None of the values below was calculated or measured; each is a machine-learned estimate of what the named method would yield. Some random noise has been added.

What does estimated DFT-HSE06 give for the binding energy (positive if they attract) (between neutral defects) of N on Se's site next to interstitial W in 2H-WSe2 (P63/mmc)? 2.3 eV.
Next is Se at a site normally held by Ge at the interface that Ge(001) forms with Lu5Si3 (remark: an idealized interface), where estimated DFT-r2SCAN puts the segregation energy (energy change on moving the dopant from inside the semiconductor to its most stable interface site) at about -3.6 eV.
Result for Y at the Ge position paired with La at the Si position in zincblende SiGe (F-43m, compositionally ordered alloy), estimated DFT-HSE06 level, pairing energy (energy cost of separating the pair) for neutral pair from neutral constituents: about 2.5 eV.
Using estimated DFT-r2SCAN, we find that the relaxed interfacial work of separation for the Au(001)/CaWO4(001) (scheelite structure) boundary decorated with 8.3 B atoms per square nanometre (remark: not checked against measurements) is 0.34 J m⁻².
As for the (Pt(i) + Ta(i)) complex in zinc-blende SiGe (compositionally ordered alloy), the E_bind (neutral pair from neutral constituents, positive = bound) with estimated DFT-HSE06 comes out at 1.1 eV.
With estimated r2SCAN+rVV10, the relaxed work of adhesion for a film of Au(111) on NbC(110) (rock salt structure) with O at a dose of 1.1e15 cm^-2 at the interface (remark: this method has passed no lab check, and failed one on pairs that react) is 0.5 J m⁻².
Estimated DFT-HSE06 vacancy-dopant cluster binding energy (amount by which the neutral cluster lies below all its isolated neutral parts) for the N2InV complex in diamond-cubic germanium: 4.8 eV.
